Crystal & Theory & Remark & Electron barrier [eV] \\
\hline
Cmcm BaPd(111) on Pnma LaLuO3(100) & ML-r²SCAN+rVV10 with HSE06 band edges & this method failed a lab check & 2.62 \\